* a-Nb₀.₆₃Al₀.₃Sn₀.₀₇Ox: ML-DFT-r2SCAN (remark: a learned potential made the glass) static dielectric constant 16.4
* film of VGe₂ on AlGaAs₂(110): ML-r2SCAN with HSE06 band edges (remark: this method failed a lab check) electron barrier 0.92 eV
* (100)-oriented KNaPmNbO₅ surface (space group P4/nmm, #129), from the bulk band edges: ML-DFT-HSE06 (remark: 4f levels left out) ionization potential 4.94 eV
* β-Al0.5In0.25Ga1.25O3/β-AlIn0.5Ga0.5O3 on β-Ga2O3(010): an ML model of a dielectric-dependent hybrid + spin-orbit coupling (remark: this method failed a lab check) hole barrier from the first layer into the second 0.14 eV
* Zn(101̄0)/1L ZrNCl: ML-r2SCAN+rVV10 with HSE06 band edges (remark: this method failed a lab check) electron barrier 0.21 eV
* 4H-type SiC(101̄0) covered by In(101): ML-r2SCAN+rVV10 with HSE06 band edges electron barrier 1.63 eV
* LuTaCo₄ (space group F4̄3m, #216): ML-r2SCAN, quasi-harmonic to first order mean linear thermal expansion at 300 K by r2SCAN 9.8 10⁻⁶/K
* LiYSnBi (space group P4/nmm, #129): ML-DFT-r2SCAN predicted band gap 0.00 eV
* stack with a mixed oxide of praseodymium (75%) and titanium (25%) between amorphous SiO₂ and amorphous HfO₂: ML-DFT-r2SCAN (remark: a learned potential made the glass; this method failed a lab check; the HfO2 is largely crystalline) threshold shift -0.460 V
* LiZn2BS4 (space group Pmc21), (100) surface: ML-RPBE adsorption energy of CO by RPBE -0.33 eV
* Ba2ScVO6 (space group C2/m), Ba and Sc on each other's sites, charge: 0: ML-DFT-r2SCAN energy to exchange two nearby atoms 4.48 eV
* Ba3SrGa2As2O10 (space group Imm2): ML-r2SCAN+rVV10 shear modulus 36.5 GPa
* Sn₅TeSe₄ (space group I4, #79): ML-r2SCAN and r2SCAN+rVV10 static dielectric constant 144
* Ca2Zr2Si3Sn7Pd (space group P-3m1): ML-DFT-r2SCAN plasma frequency 3.73 eV
* Al₂N (space group Pm, #6): ML-DFT-r2SCAN formation energy -0.95 eV per atom
* Sn₃GeSe₇ (space group I2₁3, #199): ML-r2SCAN+rVV10 static dielectric constant 16.8
* Sc₃Fe₂CoGe₃ (space group Pnma, #62): ML-DFT-r2SCAN bulk modulus 110 GPa
* Cd₂ZnGaSn₂As₅Se (space group P1, #1): ML-HSEsol predicted band gap 0.71 eV
* Sc4HfCa5 (space group P-3m1): ML-DFT-r2SCAN shear modulus 16.7 GPa
* trigonal SiO₂(101̄0) with a triclinic In₄Sn₃O₁₂(011̄) overlayer: ML-r2SCAN+rVV10 with HSE06 band edges valence offset (film less substrate) 0.48 eV
* CuMnRhO6 (space group C2/c): ML-r2SCAN+U mean electron effective mass 2.60 electron masses
* Cs₅KF₆ (space group C2/m, #12): ML-DFT-r2SCAN hole mass 3.5 m_e
* Nb₆Al₃ZnAu₂ (space group P3m1, #156): ML-DFT-r2SCAN formation energy -0.28 eV per atom
* TiO2-terminated SrTiO₃(001) covered by Ca(111): ML-r2SCAN+rVV10 (remark: this method failed a lab check) work of separation 2.39 J/m²